Estimates from a network trained on simulations for materials that may not exist.

When diffusion of interstitial Ag in AgSr2AlSe4 (space group I-42m, No. 121) (ion charge: 1, path: the easiest) is calculated with ML-HSE06 on a learned potential's paths, the migration barrier is 0.0 eV. We ran ML-HSE06 on a learned potential's paths on diffusion of interstitial Ba in Ba4Nb2O9 (space group P-3c1, No. 165) (ion charge: 2, path: the easiest) and found that its migration barrier is 0.5 eV. We ran ML-r2SCAN on a learned potential's paths on diffusion of interstitial Hf in Hf3MoN6 (space group Pna21, No. 33) (ion charge: 2, path: the easiest) and found that its migration barrier is 1.4 eV. When Zn vacancy diffusion in zinc chloride (ZnCl2) (space group R-3m, No. 166) (ion charge: 2, path: the easiest) is calculated with ML-r2SCAN+U+rVV10 on a learned potential's paths, the migration barrier is 0.6 eV. We ran ML-r2SCAN on a learned potential's paths on Sr migration by the vacancy mechanism in Sr2SnO4 (space group I4/mmm) (charge: 2, path: the easiest) and found that its migration barrier is 1.3 eV. We ran ML-r2SCAN+rVV10 on a learned potential's paths on Cu vacancy diffusion in K2CuP (space group Cmcm, No. 63) (ion charge: 1, path: the easiest) and found that its migration barrier is 1.3 eV. When O migration by the vacancy mechanism in Y2Zr2O7 (space group Fd-3m) (charge: -2, path: the easiest) is calculated with ML-r2SCAN on a learned potential's paths, the migration barrier is 0.7 eV. We ran ML-r2SCAN on a learned potential's paths on Ir vacancy diffusion in IrRuGe (space group P-62m, No. 189) (path: the easiest) and found that its migration barrier is 2.5 eV.